Machine-learning estimates, not calculations

Formula	Method	Remark	Work of separation [J/m2]
I4_1md TaAs(101) on a Pnnm FeSe2(010) substrate	ML-estimated r2SCAN+rVV10	this method failed a lab check: work of separation	1.72
Pm-3m LuPd(100) on a C2/m AlNbO4(001) substrate	ML-estimated r2SCAN+rVV10	this method failed a lab check: work of separation	2.01
Fddd Ag2SO4(001) on a Fm-3m Rb2Se(111) substrate	ML-estimated r2SCAN+rVV10	-	0.44
P4_2/mnm Ti2N(210) on a P6_3/mmc Ru(10-10) substrate	ML-estimated r2SCAN+rVV10	-	4.96
Pbcn Mo2C(010) on a Fm-3m Be2C(111) substrate	ML-estimated r2SCAN+rVV10	this method failed a lab check: work of separation	2.57
Fm-3m ThO2(110) on a R-3m Ba3As2O8(01-12) substrate	ML-estimated r2SCAN+rVV10	-	1.3
Pm-3m KTaO3(110) on a Pnma GeSe(001) substrate	ML-estimated r2SCAN+rVV10	-	0.79
V(110)/Ta-terminated Ta2N(10−11)	ML-estimated r2SCAN+rVV10	this method has passed no lab check, and failed one on pairs that react	5.08
P6_3/mmc GaSe(0001) on an I4_1/a CaZnF4(112) substrate	ML-estimated r2SCAN+rVV10	-	0.34
V(110)/Ta3N5(011)	ML-estimated r2SCAN+rVV10	this method failed its lab check	3.61
P6_3/mmc Os(10-10) on a Pm-3m TbMg(100) substrate	ML-estimated r2SCAN+rVV10	-	3.99
I41/a HfGeO4(001) on I-42m Cu2ZnGeS4(001)	ML-estimated r2SCAN+rVV10	-	0.41